Learned estimates of DFT results for known or invented materials (not first-principles results):

According to ML-r²SCAN, C10H4O4Bi (P-1) has a r2SCAN gap without SOC of 2.74 eV. According to ML-r2SCAN+U, Cs2NaMnF6 (Cm) has a max. atomic moment of 3.42 μB. At the ML-r2SCAN+rVV10 level, a film of MnAl (201) on ZrB2 (10-11) shows a d_min (film–substrate) of 2.13 Å. At the ML-HSE06 level, Ag2VO3 (Pnma) shows an estimated smallest direct band-gap energy E_g,dir of 2.16 eV.